Estimates for ideal, clean interfaces

With estimated r²SCAN+rVV10, we obtain for a film of Zn2SnO4(001) [Imma] [spinel (100)] on Cu2ZnSiTe4(001) [I-42m] a work per unit area to separate the interface into two free surfaces of 0.96 J m-2.